Machine-learning estimates, not calculations

[ML-HSE06] cubic yttrium oxide, pair made of Mg substituting for Y and Be substituting for Y (remark: shallow levels aren't counted): (+1/0) CTL below the CBM = 4.58 eV
[ML-HSE06] monoclinic zirconia (P2₁/c), pair made of a N interstitial and W substituting for Zr: E_b (energy cost of separating the pair) for (W_Zr–Nᵢ)⁺¹ from W_Zr⁺² + Nᵢ⁻¹ = 1.24 eV
[estimated HSE06] wurtzite beryllium oxide, pair made of Te substituting for O and N substituting for O: E_b (energy cost of separating the pair) for (N_O–Te_O)⁺³ from N_O⁺¹ + Te_O⁺² = 1.46 eV
[ML-predicted HSE06] o-hafnium oxide (Pca2₁), pair made of Sn substituting for Hf and Re substituting for Hf (remark: shallow levels aren't counted): (0/-2) CTL below the CBM = 1.47 eV